ML-r²SCAN predicts that the gadolinium hafnium selenide Gd2HfSe5 in Pnma has a hole mass of 0.6 m_e.

ML-r2SCAN+U gives the potassium lithium chromium fluoride K2LiCr3F12 in R-3m a hole mass of 12 m_e.

ML-r2SCAN+rVV10 gives C4H12AuBr in P4/nmm a hole mass of 2.3 m_e.

ML-r2SCAN+rVV10 predicts that the gadolinium osmium chloride Gd4OsCl4 in C2/c has a hole mass of 2.2 m_e.

ML-r²SCAN gives Bi3ReO8 in I213 a hole mass of 5 m_e.

ML-r2SCAN+U predicts that the gallium vanadium oxide GaVO3 in P6_3/mmc has a hole mass of 4 m_e.

ML-HSE06 with spin-orbit coupling where it matters, averaged at 300 K predicts that Nb2PS10 in Cmmm has a mean hole mass in HSE06 of 2.5 mₑ.

ML-r²SCAN gives K2PdRh2O6 in C2/m a hole mass of 6 m_e.

ML-r2SCAN+rVV10 predicts that ClInS4Sb2 in C2/m has a hole mass of 1.0 m_e.

ML-r2SCAN+rVV10 predicts that Rb3Tl4InI8 in R-3m has a hole mass of 1.0 m_e.

ML-r²SCAN gives the iron lead fluoride FePbF6 in P-31c a hole mass of 2.1 m_e.

ML-r²SCAN predicts that InAl4P5 in P-6m2 has a hole mass of 0.7 m_e.